Calculated results with some random noise added

Within approximate HSE06, Al on Si's site next to Al on Si's site in 4H-SiC (space group P63mc) is found to have a binding energy (positive if they attract) (between neutral defects) of 0.61 eV.